As for Ga4SnWS9, its ML-estimated band gap energy is 2.44 eV. As for V4CoO8, its ML-estimated transverse sound velocity is 3200 m/s. As for In2PdNiO6 (P2_1/c), its ML-estimated highest zone-centre phonon frequency is 596 cm⁻¹. As for CuP15, its ML-estimated band gap energy is 1.23 eV. As for CaMgF4, its ML-estimated mean atomic volume is 12.47 Å³. As for EuAl2Cl8, its ML-estimated mean atomic volume is 28.3 Å³. As for CaGaH5, its ML-estimated enthalpy of formation from the elements is -0.13 eV/atom. As for Ca5Mn3, its ML-estimated enthalpy of formation from the elements is 0.08 eV/atom. As for Im-3m W0.9H0.1, its ML-estimated incompressibility is 357 GPa. As for Ti4.8586Hf0.2024Ge2.356Al0.583, its ML-estimated linear thermal expansion coefficient is 11 10⁻⁶/K. As for RbAgSe, its ML-estimated thermal conductivity λ is 0.74 W/m·K. As for La2CoNiS6 [R-3], its ML-estimated lattice constant c is 13.6 ångströms. As for MoNbCo, its ML-estimated rigidity modulus is 76 GPa. As for SrSn(TiO3)3 [P-6c2], its ML-estimated mean atomic volume is 12.89 Å³. As for La2GeIn2Si, its ML-estimated incompressibility is 71 GPa. As for Pr2Sn1.8Pt0.2O7, its ML-estimated band gap energy is 4.26 eV.